Neural-network predictions for possibly hypothetical materials.

We ran ML-r2SCAN+U, with HSE06's ε∞ on CaCuNdO6Ta [#4] and found that its static εr is 23.8.
We ran ML-r2SCAN+rVV10 on C12H14BiBr5As2 [#14] and found that its K0 is 12.1 GPa.